Machine-learned estimates follow: all values approximate what the named method would give, and none is a calculation or measurement. Some random noise has been added.

The predicted relaxed work of separation for TiN(001) bonded to Ta2C(01-12) with 7.4e14 Mg atoms per square centimetre in between (remark: not checked against measurements), using surrogate r²SCAN, is 0.7 J m⁻².
Based on surrogate HSE06, the sequential binding energy (energy with which the preformed neutral cluster holds one further neutral interstitial) for the complex formed when the Cr_i defect joins a vacancy with three Bi on neighbouring lattice sites in diamond cubic silicon (Fd-3m, cubic) is estimated at about 1.5 eV.
Going by surrogate HSE06, the binding energy E_b (energy released on pairing) for neutral defects for Cl on Si's site next to Mo on Si's site in diamond cubic Si (Fd-3m) should be about 2.1 eV.
The value we adopt for the surrogate r²SCAN work of separation after relaxation of the Sb(0001)/KMgF3(110) boundary decorated with Mn at a coverage of 1.62 ML (remark: not checked against measurements) is 0.40 J m⁻².
For a Hf–vacancy defect pair (Hf_i–V_Si) in zinc-blende Si0.5Ge0.5 (compositionally ordered alloy), the E_bind (neutral pair from neutral constituents, isolated defects minus complex) expected from surrogate HSE06 is 2.7 eV.
According to surrogate r²SCAN, the relaxed work of separation (impurity left on the energetically preferred surface) for the V(110)/Ti5Si3(10-10) interface after the addition of F at an areal density of 11.9 nm^-2 (remark: not checked against measurements) equals 0.3 J m⁻².
For a system consisting of the K(110)/PtSi(210) junction incorporating a sheet density of 3.7e14 Zr atoms per cm² (remark: this method has passed no lab check, and failed one on pairs that react), the surrogate r²SCAN+rVV10 work of adhesion (energy per area to part the interface into relaxed surfaces, leaving the impurity where the energy is lower) is 1.2 J m⁻².
For the bulk-to-interface transfer energy (dopant energy at the best interface site minus that in the semiconductor) for Zr at an interstitial site at the interface between YS (relaxed from COD 1539528) and Si(111) (remark: an idealized interface), the surrogate r²SCAN value is -2.6 eV.
Going by surrogate r²SCAN, the interfacial segregation energy (energy at the preferred interface site, taking the semiconductor interior as zero) for Hf at an interstitial site at the boundary between Si(110) and a film of TiAl (remark: an idealized interface) should be about -4.35 eV.
With the surrogate r²SCAN functional, the interfacial work of separation for Ta2C(01-11) coated with TiN(001), with C impurities at 6.7e14 cm⁻² at the boundary (remark: not checked against measurements) works out to 1.0 J m⁻².
For the pairing energy (energy cost of separating the pair) for neutral pair from neutral constituents of Bi on O's site next to interstitial Cl in cubic Y2O3 (Ia-3), surrogate HSE06 yields 1.62 eV.
